Surrogate-model predictions

antifluorite-type Li$_2$O(111)/Sb(0001) interface by ML-estimated r²SCAN+rVV10 (remark: this method failed a lab check: a work of adhesion's change between two substrates) => ideal work of separation (W$_{sep}$) 0.29 J m-2
delafossite-type PdCoO$_2$(01$\bar{1}$2)/Zr(0001) interface by ML-estimated r²SCAN+rVV10 (remark: this method has passed no lab check, and failed one on pairs that react) => ideal work of separation (W$_{sep}$) 4.18 J m-2
P6/mmm YB$_2$(11$\bar{2}$0)/P4/mmm TiAlN$_2$(001) [rock salt (100)] junction by ML-estimated r²SCAN+rVV10 => separation work 2.27 J m-2
P4/mmm PdHg(110) on P-3m1 CaZn2As2(10-11) by ML-estimated r²SCAN+rVV10 (remark: this method failed a lab check: work of separation) => separation work 0.96 J m-2